# Surrogate-model predictions for real and hypothetical materials

ML-DFT (r2SCAN) predicts that Pt and Ti on each other's sites in TiPtSb (space group Pnma) (charge: 0) has a total energy change on exchanging the positions of two nearby atoms of 1.58 eV.
ML-DFT (r2SCAN) predicts that a-Zr0.68Mg0.2Y0.12O1.74 (remark: a learned potential made the glass) has a total dielectric constant (electronic + ionic) of 21.4.
ML-r2SCAN+rVV10 gives amorphous La65Hf35 oxide (remark: a learned potential made the glass) an E of 95 GPa.
ML-r2SCAN+rVV10 with HSE06 band edges predicts that Ca2ZnN2(001) with a RuTe2(110) overlayer has a band offset VBM(RuTe2) − VBM(Ca2ZnN2) of -0.65 eV.